Room-temperature ML-estimated E_g of K0.95Na0.05F (potassium sodium fluoride): 10.19 electronvolts
Room-temperature ML-estimated formation enthalpy of AlRhO3: -2.17 eV/atom